crystal & symmetry & case & theory & remark & result \\
\hline
Mg4Fe6O13 & I-43m, No. 217 & Fe–Mg antisite pair, charge: 0 & ML-DFT (r2SCAN) & - & energy cost of swapping two nearby atoms 0.83 eV \\
Lu6SO12 & R-3, No. 148 & - & ML-DFT (r2SCAN) & - & Tr(κL)/3 of the isotopically pure material at 300 K (BTE, r2SCAN functional) 4.6 W/m·K \\
SnTeO4 & Pnc2 & at 300 K & ML-r2SCAN+U & - & lattice thermal conductivity without isotope scattering 6.0 W/m·K \\
Ni(001) on LaAlO3(10−14) (rhombohedral perovskite structure) & - & - & ML-r2SCAN+rVV10 with HSE06 band edges & - & Schottky barrier to the conduction band 1.62 eV \\
Ca2MnO3(PO4) & Cm, No. 8 & (111) slab, from the bulk band edges & ML-r2SCAN+U & - & VBM depth below vacuum 6.37 eV \\
interface of InGaSb (31.25% In) with In0.125Al0.625Ga0.25Sb, strained to InP (001) & - & - & ML-HSE06 + spin-orbit coupling & this method failed a lab check & valence band discontinuity ΔEv (positive if higher in In0.3125Ga0.6875Sb) 0.35 eV \\
Na2CdO2 & P1, No. 1 & - & ML-GW (G₀W₀@HSE06) & - & predicted Eg 3.24 eV \\
Sc2Pt5Zn & Pbam & (100) surface & ML-RPBE & - & Ead of Cl using RPBE -1.61 eV \\
CoGeFeS4 & Imma, No. 74 & - & ML-DFT (r2SCAN) & - & shear modulus 47.3 GPa \\
K2Pd3At4 & P4/nmm & - & ML-hybrid DFT (HSE06) & - & enthalpy of formation -0.63 eV/atom \\
amorphous hafnium oxide with a Ni3La overlayer & - & - & ML-DFT (r2SCAN) & a learned potential made the glass & work per unit area to separate the interface without relaxation 2.49 J/m^2 \\
BaSO3 & P2_1/m, No. 11 & substitutional K impurity at the Ba site, in the growth that favours it most & ML-r2SCAN with HSE06 band edges & further charges may be stable & formation energy (EF = Eg/2) -1.04 eV \\
palladium(001) on a B-terminated vanadium diboride (0001) (aluminium diboride type) substrate & - & - & ML-r2SCAN+rVV10 & this method failed a lab check & interfacial work of separation 4.21 J/m^2 \\
La11Y3Al6In6Ir2 & Pm, No. 6 & - & ML-DFT (r2SCAN) & - & Drude plasma frequency 1.58 eV \\
BaIn3Al5 & Cmcm, No. 63 & - & ML-DFT (PBEsol) & - & shear modulus 19.2 GPa \\
Ni2ZrO4(10-1) slab & P2/c, No. 13 & - & an ML model of the study of adsorption in HSE06+D4 (starting from r2SCAN's structures) & - & E_ads of CO (HSE06+D4) -0.69 eV \\